These calculated values have been blurred a little, so none is exact

approximate r²SCAN gives diffusion of interstitial F in diamond-cubic carbon [#227] (q=-1) (remark: r2SCAN's barrier changed by -0.70 eV from the smaller supercell to the larger, so it may not be converged in the cell's size; At the highest saddle the closed shell isn't the lowest electronic state) a migration barrier in all three dimensions of 0.55 eV.